Machine-learning estimates, not calculations

{"formula": "CaF2", "sg": "Fm-3m", "case": "Li at the Ca position adjacent to an interstitial vanadium atom", "xc": "ML-predicted HSE06 hybrid DFT", "remark": "shallow levels aren't counted", "transition level ε(+/0) measured down from the CBM [eV]": 3.5}
{"formula": "4H-SiC", "sg": "P63mc", "case": "Te-vacancy pair (TeC–VC)", "xc": "estimated HSE06 hybrid DFT", "binding energy (energy released on pairing) for (Te(C)-V(C))^• from Te(C)^• + V(C)^× [eV]": 2.7}
{"formula": "zinc-blende ZnSe", "case": "vacancy-assisted diffusion of substitutional Si on Se sites, +2 charge state", "xc": "ML-predicted r2SCAN meta-GGA", "migration barrier [eV]": 1.52}
{"formula": "HfO2", "sg": "Pca21", "case": "Hf-Lu pair (HfO–LuHf)", "xc": "ML-HSE06 hybrid DFT", "binding energy (energy released on pairing) for Fermi level at the host's own trapped hole's level [eV]": 1.04}
{"formula": "diamond-cubic Ge", "sg": "Fd-3m", "case": "F-P pair (FGe–PGe)", "xc": "estimated HSE06 hybrid DFT", "binding energy (energy released on pairing) for (F(Ge)-P(Ge))′′ from F(Ge)′ + P(Ge)^• + 2 e⁻ [eV]": 1.36}
{"formula": "monoclinic ZrO2", "sg": "P21/c", "case": "B on Zr's site next to W on Zr's site", "xc": "ML-HSE06 hybrid DFT", "remark": "shallow levels aren't counted", "transition level ε(-/2-) measured from the VBM [eV]": 4.88}
{"formula": "monoclinic Ga2O3", "case": "B-P pair (BGa–PGa)", "xc": "ML-estimated HSE06 hybrid DFT", "binding energy (energy released on pairing) for EF at the CBM [eV]": 0.46}
{"formula": "bixbyite In2O3", "sg": "Ia-3", "case": "Ge on In's site next to Ge on In's site", "xc": "ML-estimated HSE06 hybrid DFT", "binding energy (energy released on pairing) for (Ge(In)-Ge(In))^•• from Ge(In)^• + Ge(In)^• [eV]": -0.3}